Approximate values from a learned model for materials that may not exist (not calculations)

With ML-r²SCAN+rVV10, we obtain for orthorhombic Rb₂Li₂Th₂Se₃S₃ [Cmcm] (remark: without LO-TO splitting) a highest optical phonon frequency at Γ of 422 cm-1.